Predictions of a model fitted to DFT for possibly hypothetical materials (not calculations):

When C7H7N5 in P21/c is calculated with ML-HSE06, the predicted bandgap is 4.17 eV.

We ran ML-r2SCAN on the Ba_W + W_Ba antisite pair in Ba$_{2}$WO$_{5}$ in Pnma (charge: 0) and found that its formation energy of a close antisite pair is 6.58 eV.

We ran ML-r2SCAN on NdTh$_{8}$ in I4/mmm and found that its ΔH$_{f}$ is 0.05 eV/atom.

We ran ML-r²SCAN+U on Ni$_{2}$MnPtO$_{8}$ in P2/m and found that its predicted bandgap is 0.00 eV.

When amorphous Mo59La25Nb16 oxide is calculated with ML-r²SCAN+rVV10 (remark: a learned potential made the glass), the formation energy is -2.76 eV/atom.

When a S monovacancy (V$_{\mathrm{S}}$) in Ag$_{5}$S$_{3}$ in P2$_{1}$ is calculated with ML-r²SCAN+rVV10 with HSE06 band edges (remark: further charges may be stable), the (1−/0) acceptor level above the valence band is 0.80 eV.

We ran ML-HSE06+SOC on the InP/AlAsSb (87.5% Sb) interface (substrate: InAs(001)) (remark: this method failed a lab check) and found that its valence band offset of InP with respect to AlAs$_{0.125}$Sb$_{0.875}$ is -0.42 eV.

We ran ML-r2SCAN on a (011) slab of Y$_{3}$Sc$_{2}$Mg$_{3}$ in Immm and found that its work function φ is 3.21 eV.

We ran ML-r2SCAN on a (001) slab of Al$_{4}$SiC$_{4}$ in Pmmn and found that its r2SCAN E$_{ad}$(CO) is -1.09 eV.

We ran ML-DD-RSH-CAM on a Zn-on-In substitution (Zn$_{\mathrm{In}}$) in InAl$_{4}$Sb$_{5}$ in Imm2 (remark: further charges may be stable) and found that its (1−/0) acceptor level above the valence band is 0.01 eV.

When Sb$_{0.1}$Se$_{0.83}$S$_{0.07}$ glass is calculated with an ML model of a learned potential, the ρ is 4.25 g/cm³.

When amorphous Ta76Ti17Fe7 oxide is calculated with ML-r²SCAN+rVV10 (remark: a learned potential made the glass), the ρ is 6.98 g/cm³.

When bilayer Al2Ge4O11 is calculated with ML-r²SCAN+rVV10 (remark: this method failed a lab check), the work of adhesion (W$_{ad}$) is 0.335 J/m^2.

We ran ML-r²SCAN+rVV10 with HSE06 band edges on a Ni-on-Mg substitution (Ni$_{\mathrm{Mg}}$) in MgCdTe$_{2}$ in Cm (at the allowed chemical potentials that minimize its formation energy) (remark: further charges may be stable) and found that its defect formation energy at mid-gap is 0.94 eV.

We ran ML-r2SCAN on Na7O3 in P63/mmc and found that its predicted bandgap is 0.00 eV.

When monolayer SnO in contact with Pd (110) is calculated with ML-r²SCAN+rVV10 with HSE06 band edges (remark: this method failed a lab check), the electron Schottky barrier is 2.19 eV.

We ran ML-r2SCAN on Mg$_{5}$AlPt$_{4}$ in P4/mmm and found that its plasma energy ħω_p is 6.34 eV.

When Zn$_{4}$In$_{2}$SnSb$_{4}$Ir$_{4}$Se in R$\bar{3}$m is calculated with ML-r2SCAN, the G-modulus is 42.4 GPa.

We ran ML-HSE06 on Ca$_{2}$NpHfN$_{4}$ in P2/m and found that its predicted bandgap is 0.92 eV.

When the In$_{0.5}$Ga$_{0.5}$As$_{0.9375}$Sb$_{0.0625}$/HgCdS (56.25% Hg) interface (substrate: InP(110)) is calculated with ML-HSE06+SOC (remark: this method failed a lab check), the conduction band offset of Hg$_{0.5625}$Cd$_{0.4375}$S with respect to In$_{0.5}$Ga$_{0.5}$As$_{0.9375}$Sb$_{0.0625}$ is -0.41 eV.

When TbGa$_{6}$Pd$_{2}$C in I4/m is calculated with ML-r²SCAN+rVV10, the G-modulus is 50 GPa.

We ran ML-r²SCAN with HSE06's shift on amorphous Nb79La21 oxide (remark: a learned potential made the glass; this method failed a lab check) and found that its predicted E$_{Tauc}$ is 4.31 eV.

When LaBS$_{3}$ in C2/m is calculated with ML-r2SCAN (remark: without LO-TO splitting), the highest Γ-point phonon frequency is 837 cm⁻¹.

We ran ML-r²SCAN+U+rVV10 on TlFeCl4 in P21/m and found that its effective mass of a hole (m*$_{h}$) is 3.5 m_0.